{"formula": "Zn2InOF5", "sg": "P21", "xc": "ML-r²SCAN+rVV10", "K_0 [GPa]": 105}
{"formula": "K2Ba3H8 (potassium barium hydride)", "sg": "R-3m", "xc": "ML-r²SCAN", "K_0 [GPa]": 20.3}